Mo2TlS2Cl7 (space group No. 59) by ML-r²SCAN+U+rVV10 and HSE06 → static εr 7.4
GaN channel with a Zr0.7B0.3O1.13N0.48 dielectric by ML-r²SCAN with hybrid band edges (remark: a learned potential made the glass; this method failed a lab check) → conduction-band offset (Zr0.7B0.3O1.13N0.48 minus GaN) 1.12 eV
Hf8Y4Sb6Te3As3 (space group No. 164) by ML-r²SCAN+rVV10 → formation energy from the elements -1.07 eV atom⁻¹
CaZnS2 (space group Cc) by ML-r²SCAN+rVV10 (remark: without LO-TO splitting) → highest Γ-point phonon frequency 348 cm-1
Lu3TaO7 (space group P-1), Lu and Ta on each other's sites, charge: 0 by ML-r²SCAN → site-exchange energy for two neighboring atoms 1.32 eV
La4Ge2O7Se3 (space group No. 141), Ti replacing La by ML-HSE (remark: further charges may be stable) → charge-state transition level (+1/0) referenced to the VBM 1.19 eV
glassy 93TeO2·7Al2O3 by ML-r²SCAN (remark: a learned potential made the glass) → zero-frequency dielectric constant 19.5
glassy 72.6SiO2·18.5Ta2O5·8.9La2O3 by ML-r²SCAN+rVV10 (remark: a learned potential made the glass) → density ρ 4.51 g cm⁻³
Pt(001) bonded to PtSi(111) (MnP type) by ML-r²SCAN+rVV10 (remark: this method failed a lab check) → separation work 3.97 J/m^2
In0.3125Al0.6875As0.1875P0.8125/Ge on AlAs0.9375P0.0625(001) by ML-HSE06 with spin–orbit coupling (remark: this method failed a lab check) → valence-band offset (In0.3125Al0.6875As0.1875P0.8125 minus Ge) -1.31 eV
a-Ni74Ir5B21 by ML-r²SCAN (remark: a learned potential made the glass) → density ρ 9.37 g cm⁻³
HgRb4F6 (space group No. 74) by ML-r²SCAN → hole effective mass mh* 4.9 m_e